Surrogate-model predictions

ML-HSE06 predicts that a complex of sodium in place of one aluminum atom and a V_Al vacancy in w-AlN has a pair binding energy (Na_Al(-2) + v_Al(-1) → Na_Al–v_Al(-3)) of -0.45 eV.
ML-predicted HSE06 gives a nearest-neighbor pair of a Sb_C substitution and P substituting for C in 4H-SiC (remark: shallow levels aren't counted) a location of ε(+2/0) above the valence band edge of 3.01 eV.
ML-HSE06 gives Si on Ga's site next to Ti on Ga's site in zinc-blende GaAs a binding energy evaluated at the valence band's top of -0.28 eV.
estimated HSE06 gives sodium substituting for silicon next to a lithium interstitial in α-quartz SiO2 a binding energy, neutral complex from neutral partners of 7.71 eV.